Surrogate-model predictions for known or invented materials (not first-principles results).

Rb3Mn3Cd4Ir3N12 in R3m
functional: ML-r²SCAN+rVV10
resistivity times mean free path along best axis: 38.6 ×10⁻¹⁶ Ω m²

Pd2Dy3Co in R-3m
functional: ML-r2SCAN
resistivity times mean free path along best axis: 17.3 ×10⁻¹⁶ Ω m²

La3GaGe3 (lanthanum gallium germanide) in Imm2
functional: ML-r2SCAN
resistivity times mean free path along best axis: 17.7 ×10⁻¹⁶ Ω m²

Pd-Pt-In compound PdPt6In in P4/mmm
functional: ML-r2SCAN
resistivity times mean free path along best axis: 7.3 ×10⁻¹⁶ Ω m²

Hf7MgV4As5 in Pbcn
functional: ML-r2SCAN
resistivity times mean free path along best axis: 25.0 ×10⁻¹⁶ Ω m²

Cr4Nb2Si3N3 in C2/c
functional: ML-r2SCAN
resistivity times mean free path along best axis: 21.1 ×10⁻¹⁶ Ω m²

Ba-Ag-Au-Ga compound BaAgAu2Ga in I-4m2
functional: ML-r2SCAN
resistivity times mean free path along best axis: 14.6 ×10⁻¹⁶ Ω m²

La-Zn-In compound La3Zn4In7 in P42/n
functional: ML-r2SCAN
resistivity times mean free path along best axis: 21.1 ×10⁻¹⁶ Ω m²

Sc6Sb2N5 in P63/mmc
functional: ML-r²SCAN+rVV10
resistivity times mean free path along best axis: 16.8 ×10⁻¹⁶ Ω m²

Sr3Cu2In9 in Immm
functional: ML-r2SCAN
resistivity times mean free path along best axis: 20.4 ×10⁻¹⁶ Ω m²

BaAgW2Ge (barium silver tungsten germanide) in C2/c
functional: ML-r2SCAN
resistivity times mean free path along best axis: 19.0 ×10⁻¹⁶ Ω m²

Mg-Au-Al compound MgAu6Al in C2/m
functional: ML-r2SCAN
resistivity times mean free path along best axis: 10.5 ×10⁻¹⁶ Ω m²

Al3Si3IrPd in P2/c
functional: ML-r2SCAN
resistivity times mean free path along best axis: 15.4 ×10⁻¹⁶ Ω m²

Ba-Ag-Zn compound BaAg2Zn in R-3m
functional: ML-r2SCAN
resistivity times mean free path along best axis: 12.3 ×10⁻¹⁶ Ω m²

Rh2ZnIn3 in P-3m1
functional: ML-r2SCAN
resistivity times mean free path along best axis: 12.6 ×10⁻¹⁶ Ω m²

Ho-Co-In compound Ho2Co2In in P4/mmm
functional: ML-r2SCAN
resistivity times mean free path along best axis: 17.2 ×10⁻¹⁶ Ω m²

Nb-Co-In compound Nb4Co2In5 in P2/m
functional: ML-r2SCAN
resistivity times mean free path along best axis: 23.0 ×10⁻¹⁶ Ω m²

In2Ge3 (indium germanide) in P63/mmc
functional: ML-r2SCAN
resistivity times mean free path along best axis: 13.9 ×10⁻¹⁶ Ω m²

Ti-Mn-In-Pt compound Ti2Mn3In4Pt18 in P4/nmm
functional: ML-r2SCAN
resistivity times mean free path along best axis: 16.8 ×10⁻¹⁶ Ω m²

AlVTe2 in P63/mmc
functional: ML-r2SCAN
resistivity times mean free path along best axis: 52.7 ×10⁻¹⁶ Ω m²

Sr4CuGa in P4/mmm
functional: ML-r²SCAN+rVV10
resistivity times mean free path along best axis: 20.1 ×10⁻¹⁶ Ω m²

La2Y2Cu4Si7Ge3 in P-4m2
functional: ML-r2SCAN
resistivity times mean free path along best axis: 19.9 ×10⁻¹⁶ Ω m²

Sr3La6Cu8Ni2Sn16 in P-62m
functional: ML-r2SCAN
resistivity times mean free path along best axis: 19.8 ×10⁻¹⁶ Ω m²

Ba4SnNb9Te18 (barium tin niobium telluride) in P4/mmm
functional: ML-r2SCAN
resistivity times mean free path along best axis: 39.4 ×10⁻¹⁶ Ω m²

La2Ag3 in I4/mmm
functional: ML-r2SCAN
resistivity times mean free path along best axis: 14.4 ×10⁻¹⁶ Ω m²

V3Fe3Sn4 in P1
functional: ML-r2SCAN
resistivity times mean free path along best axis: 25.0 ×10⁻¹⁶ Ω m²

Sr3SbSe4 in I4/mmm
functional: ML-r²SCAN+rVV10
resistivity times mean free path along best axis: 19.8 ×10⁻¹⁶ Ω m²

Sr2CoPt2 in C2/c
functional: ML-r2SCAN
resistivity times mean free path along best axis: 25.1 ×10⁻¹⁶ Ω m²

Mg15In2Ga4Ir2Rh2 in C2/m
functional: ML-r2SCAN
resistivity times mean free path along best axis: 18.6 ×10⁻¹⁶ Ω m²

La3Mn6Ni3Ge5 (lanthanum manganese nickel germanide) in Imm2
functional: ML-r2SCAN
resistivity times mean free path along best axis: 33.8 ×10⁻¹⁶ Ω m²

SrMg7In2GaAg in P4
functional: ML-r2SCAN
resistivity times mean free path along best axis: 17.4 ×10⁻¹⁶ Ω m²

Cr-V-In compound Cr2VIn5 in Amm2
functional: ML-r2SCAN
resistivity times mean free path along best axis: 23.3 ×10⁻¹⁶ Ω m²